Approximate values from a learned model (not calculations):

1. Fm-3m Al(110) on R-3m B6As(10-11): ML-r²SCAN+rVV10 (remark: this method failed a lab check) interface separation energy 2.52 J m-2
2. YPt$_3$(100) [Pm$\bar{3}$m]/C(100) [Fd$\bar{3}$m]: ML-r²SCAN+rVV10 (remark: this method failed a lab check) interface separation energy 4.72 J m-2
3. ScAl$_3$(111) [Pm$\bar{3}$m]/NbC(100) [Fm$\bar{3}$m]: ML-r²SCAN+rVV10 (remark: this method failed a lab check) interface separation energy 1.96 J m-2
4. BN(0001) [P6$_3$/mmc]/TlInSe$_2$(100) [I4/mcm], coincidence cell 2: ML-r²SCAN+rVV10 (remark: this method failed a lab check) interface separation energy 0.23 J m-2
5. As$_2$Te$_3$(201) [C2/m]/Ti$_2$O(0001) [P$\bar{3}$m1], coincidence cell 2: ML-r²SCAN+rVV10 (remark: this method failed a lab check) interface separation energy 3.10 J m-2
6. P63/mmc MnSb(10-11) on F-43m CdTe(100), fit 2: ML-r²SCAN+rVV10 (remark: this method failed a lab check) interface separation energy 1.14 J m-2
7. TiO$_2$(101) [I4$_1$/amd]/Cu$_2$GeSe$_3$(010) [Cc]: ML-r²SCAN+rVV10 (remark: this method failed a lab check) interface separation energy 0.66 J m-2
8. Rb$_2$S$_3$(010) [Cmc2$_1$]/Ag$_2$ZnSnS$_4$(001) [I$\bar{4}$2m]: ML-r²SCAN+rVV10 (remark: this method failed a lab check) interface separation energy 0.67 J m-2